Estimated by a model fitted to DFT

ML-estimated r2SCAN+rVV10 gives the TiTe2(0001)/TlAgTe(001) interface (remark: this method failed a lab check: work of separation) a separation work of 0.27 J/m^2.

ML-estimated r2SCAN+rVV10 gives the Cu3Au(110)/K2S(111) interface (remark: this method failed a lab check: work of separation) a separation work of 0.73 J/m^2.

ML-estimated r2SCAN+rVV10 gives Fm-3m ScS(100) on R-3m B(10-11) (remark: this method failed a lab check: work of separation) a separation work of 2.41 J/m^2.

ML-estimated r2SCAN+rVV10 predicts that the ZnTe(110)/Ca4Bi2O(001) interface has a separation work of 0.31 J/m^2.

ML-estimated r2SCAN+rVV10 predicts that F-43m TiPtGe(100) on P63/mmc SrCuAs(10-10) has a separation work of 1.61 J/m^2.

ML-estimated r2SCAN+rVV10 predicts that Pnma TiSi(110) on Pm-3m FeNi3(100) has a separation work of 4.41 J/m^2.

ML-estimated r2SCAN+rVV10 predicts that P63/mmc Ti3Al(10-10) on P63/mmc Zr2InN(0001) has a separation work of 3.92 J/m^2.

ML-estimated r2SCAN+rVV10 predicts that the VP(10-10)/MoP(10-10) interface has a separation work of 2.93 J/m^2.